These calculated values have been blurred a little, so none is exact.

Note that the approximate DFT (r2SCAN) migration barrier for 3D diffusion for Sb diffusing interstitially in bixbyite O3Sc2 (+5 charge state) (remark: r2SCAN's barrier changed by +0.54 eV from the smaller supercell to the larger, so it may not be converged in the cell's size) is 3.7 eV.
The barrier height ΦBn for hexagonal LiPd(10-11) on rhombohedral CaCO3(10-14) (remark: this method failed a lab check: a barrier's change between two metals on one substrate), according to approximate r2SCAN+rVV10 with HSE06 band edges, is about 3.01 eV.
For Sb solute in hcp Co at 600 K, we find the approximate DFT (r2SCAN) segregation energy at the most favourable site to be about -0.46 eV.
The partition energy ΔE_part (in Ge relative to in Si) obtained with approximate hybrid DFT (HSE06) for Pb in place of Ge or Si at the interface of Ge on Si(111) (1.95×10¹⁴ per cm²) is about 0.01 eV.
The table lists the approximate DFT (r2SCAN) migration barrier within the (0 0 1) plane for diffusion of the Cu_Ta-V_Ta complex in WC-type NTa (remark: 2 of the search's elastic bands or relaxations gave no result, which could hide a lower path) as about 2.61 eV.
System: carbon occupying the arsenic site at the boundary between the Al0.5Ga0.5As layer and the underlying GaAs(001) (incorporated dose: 1.56x10^14 at/cm2); functional: approximate DFT (r2SCAN); dopant energy on the As lattice site in the second Al0.5Ga0.5As atomic layer from the interface, relative to the primary interface site: about 0.0 eV.
In this work, the barrier height ΦBp for Fm-3m TaN(100) on Cc Ga2Se3(010) (remark: this method failed a lab check: a barrier's change between two metals on one substrate) at the approximate r2SCAN+rVV10 with HSE06 band edges level is 0.78 eV.
If approximate DFT (r2SCAN) is used for the Si0.75Ge0.25/Si(110) heterostructure with an interfacial Ge or Si atom replaced by Se (incorporated dose: 1.19x10^14 at/cm2) (remark: the alloy is an ordered stand-in), the resulting E_seg (relative to bulk Si0.75Ge0.25) is 0.0 eV.
As for a BiOCl/HfS2 heterobilayer (remark: this method failed a lab check: barrier for holes), the VBO (HfS2 − BiOCl) with approximate r2SCAN+rVV10 with HSE06 band edges comes out at 1.1 eV.
